We used a machine-learned model to estimate what the named method would give for every value below; these are not calculations or measurements. Some random noise has been added.

For H at a site normally held by S immediately neighbouring substitutional Nb on the W site in WS2 (P63/mmc), we find the estimated HSE06 pair binding energy (energy of the isolated neutral defects minus that of the neutral pair) to be 0.5 eV.
For the Co-on-Ge substitution paired with an extra Fe atom between lattice sites at nearest-neighbour distance in quartz-type GeO2, the neutral-state binding energy expected from estimated HSE06 is 5.6 eV.
Next is Zr at an interstitial site directly beside an interstitial Co atom in Y2O3 (Ia-3) (remark: all defects neutral), where estimated HSE06 puts the defect-pair binding energy at 2.18 eV.
Here the neutral-pair binding energy (positive when the pair is more stable than its separate neutral parts) for Sb at a site normally held by O and substitutional Y on the Mg site on neighbouring sites in rock-salt MgO is given by estimated HSE06 as 4.2 eV.
The estimated HSE06 value of the binding energy for the Nb_Si substitutional defect with Sn at a site normally held by Si as its nearest neighbour in SiO2 (P3221) (remark: all defects neutral) is 0.84 eV.
What does estimated HSE06 give for the binding energy (cost of moving the two defects far apart, all species neutral) of an interstitial O atom and a single Pd interstitial in adjacent positions in the zinc-blende ZnSe lattice? 1.8 eV.
The value we adopt for the estimated HSE06 defect-pair binding energy of C on the Sn sublattice immediately neighbouring the P_O substitutional defect in rutile SnO2 (remark: all defects neutral) is 4.1 eV.
With exchange and correlation described by estimated HSE06, the neutral-pair binding energy for a single Se atom replacing O directly beside the Ni interstitial in hafnon, HfSiO4 is 0.7 eV.
Turning to the first-neighbour pair formed by the Ni interstitial and the P-on-Al substitution in α-Al2O3 (remark: all defects neutral), the estimated HSE06 pair binding energy amounts to 3.3 eV.
System: wurtzite GaN containing the Si-on-N substitution and P occupying one Ga site as nearest neighbours; functional: estimated HSE06; defect binding energy (pair and separate parts all uncharged, positive means bound): 3.27 eV.
At the estimated HSE06 level, the pair stabilization energy (energy saved by combining two neutral defects into a neutral complex) for a defect pair in bulk 2H-WS2 with one O atom in an interstitial position next to the B_W substitutional defect is 1.1 eV.
